Learned estimates of DFT results for materials that may not exist:

compound & symmetry & theory & α_dir(589 nm) [per μm] \\
\hline
GdGa2Fe2Bi2BO12 & P-1 & ML-r2SCAN shifted to the HSE06 gap & 0.0 \\